Surrogate-model predictions

θ-Al2O3 in C2/m, manganese in place of one aluminum atom next to an yttrium atom occupying an aluminum site / estimated HSE06 / energy gain upon Mn_Al(-1) + Y_Al(0) → Mn_Al–Y_Al(-1): 0.07 eV
alpha-quartz SiO2 in P3221, Al at a Si site next to an extra, interstitial O atom / ML-estimated HSE06 / binding energy when E_F lies at the valence band's top: 1.77 eV
diamond cubic Si in Fd-3m, nearest-neighbor pair of antimony on the silicon site and palladium replacing a silicon atom / ML-predicted HSE06 (remark: shallow levels aren't counted) / 0/-1 charge-state transition energy above the VBM: 1.01 eV
rutile SnO2, nearest-neighbour pair of Li on the Sn sublattice and substitutional Nb on the Sn site / surrogate HSE06 / neutral complex dissociation energy: 3.15 eV
ferroelectric orthorhombic HfO2, Se on O's site next to interstitial Hf / ML-HSE06 (remark: shallow levels aren't counted) / ε(-3/-4) referenced to the valence band edge: 5.98 eV
diamond, nearest-neighbor pair of a Cr_i interstitial and substitutional Sn on the C sublattice / ML-estimated HSE06 / binding energy (positive if they attract) (between neutral defects): 1.32 eV
4H-SiC in P63mc, P on the C site paired with a Te_C substitution / ML-HSE06 / defect-pair binding energy for P_C(+1) + Te_C(0) → P_C–Te_C(+1): -0.13 eV
β-Ga2O3 in C2/m, Ta at a site normally held by Ga paired with interstitial Cl at nearest-neighbour distance / surrogate HSE06 / binding energy of the pair in charge state 0: 0.95 eV
β-Si3N4, interstitial Li immediately neighbouring C occupying one N site / surrogate HSE06 / binding energy for C_N(+1) + Li_i(+1) → C_N–Li_i(+2): -0.67 eV
monoclinic ZrO2, complex of W replacing a Zr atom and a F interstitial / ML-predicted HSE06 / complex binding energy, W_Zr(-1) + F_i(-1) → W_Zr–F_i(-2): -0.05 eV
wurtzite GaN, K atom occupying a Ga site paired with Mn at a Ga site / ML-estimated HSE06 (remark: shallow levels aren't counted) / +2/+1 thermodynamic level (from VBM): 0.11 eV
hexagonal La2O3 in P-3m1, vacant La site beside C replacing a La atom / ML-predicted HSE06 (remark: shallow levels aren't counted) / -4/-6 ionization level above the VBM: 4.46 eV
wurtzite AlN in P63mc, Ge-on-Al substitution paired with an interstitial C atom at nearest-neighbour distance / ML-HSE06 (remark: shallow levels aren't counted) / +3/+2 level, VBM-referenced: 1.03 eV
WS2 in P63/mmc, -1 state of diffusing P interstitials, bulk 2H / surrogate r2SCAN / migration enthalpy: 1.04 eV
hafnon (HfSiO4), Ta on Hf's site next to a vacancy of O / estimated HSE06 (remark: shallow levels aren't counted) / position of the +3/+1 level above the VBM: 2.78 eV
germanium, substitutional Zn on the Ge sublattice paired with Zn at a Ge site / surrogate HSE06 / pair binding energy (Zn_Ge(-2) + Zn_Ge(-2) + 3 h⁺ → Zn_Ge–Zn_Ge(-1)): -0.11 eV